We used a machine-learned model to estimate what the named method would give for every value below; these are not calculations or measurements. Some random noise has been added.

The table lists the ML-estimated HSE sequential binding energy (energy with which the preformed neutral cluster holds one further neutral interstitial) for silicon-I containing an extra chromium atom between lattice sites attached to the vacancy-dopant cluster BiV as 1.9 eV.
With exchange and correlation described by ML-estimated HSE, the complex binding energy (neutral pair from neutral constituents, isolated defects minus complex) for a Ru–Y defect pair (Ru_i–Y_Ge) in diamond-cubic germanium is about 2.5 eV.
Turning to a vacant site bordered by two Se in substitutional positions in diamond cubic silicon (Fd-3m) with an extra fluorine atom between lattice sites attached (remark: all defects neutral), the ML-estimated HSE interstitial trapping energy amounts to 2.41 eV.
With exchange and correlation described by ML-estimated HSE, the binding energy (positive if they attract) (between neutral defects) for the Sn_Si-Nb_i associate in zinc-blende Si0.5Ge0.5 (F-43m, chemically ordered alloy) is 0.17 eV.
With exchange and correlation described by ML-estimated HSE, the E_bind (energy released on pairing) for neutral pair from neutral constituents for Mn on Si's site next to interstitial Na in zinc-blende SiGe (F-43m, an ordered alloy) is about 1.77 eV.
Our ML-estimated HSE estimate of the complex binding energy (neutral pair from neutral constituents, energy cost of separating the pair) for a nearest-neighbor Ca_{Ge}–Cr_{Ge} pair in zinc-blende GeSi (alloy in an ordered configuration) is 1.1 eV.
Here the complex binding energy for neutral pair from neutral constituents (positive = bound) for an Al interstitial paired with Li at a substitutional site in diamond-cubic Ge is given by ML-estimated HSE as about 4.09 eV.
According to ML-estimated HSE, the vacancy-dopant cluster binding energy (amount by which the neutral cluster lies below all its isolated neutral parts) for a vacancy with one Bi and three N on neighbouring lattice sites in diamond-cubic Ge (Fd-3m) equals about 7.2 eV.
The ML-estimated HSE number for the binding energy of the added interstitial of a single fluorine interstitial bound to the Be3V complex in Si (remark: all defects neutral) is 3.3 eV.
With ML-estimated HSE, the complex binding energy (positive if bound) for neutral defects for Ga on Ge's site next to interstitial Mn in zinc-blende SiGe (F-43m, an ordered alloy) is 1.43 eV.
Using ML-estimated HSE, we find that the binding energy (positive = bound) for neutral pair from neutral constituents for the vacancy–Hf complex (V_Si–Hf_Si) in zinc-blende Si₀.₅Ge₀.₅ (F-43m, alloy with ordered site occupancy) is about 2.75 eV.
